Values estimated by a neural network

With ML-r²SCAN, we obtain for Cu and Si on each other's sites in Cu2Si (space group I4/mmm) (charge: 0) a site-exchange energy for two neighboring atoms of 0.78 eV.
With ML-r²SCAN+rVV10, we obtain for one arsenic and one tellurium atom with their lattice sites swapped in As2Te3 (space group P21/c) (charge: 0) a site-exchange energy for two neighboring atoms of 0.56 eV.